Surrogate-model predictions for real and hypothetical materials (not calculations)

ML-r2SCAN+rVV10 run on Mn2Si3 (Pbcn) finished: Young's modulus E = 295 GPa
ML-r²SCAN run on NaBeAs (P4/nmm) finished: DOS-weighted average phonon frequency ωav = 241 cm^-1
ML-r2SCAN+rVV10 with HSE06 band edges run on KAlF4 (001)/YPtSb (100) stack finished: CBO (KAlF4 − YPtSb) = 2.56 eV
ML-r2SCAN+rVV10 and r2SCAN run on Ba3Ca3Sc2MoSe9 (P21) finished: binding energy of the hole polaron = 63 meV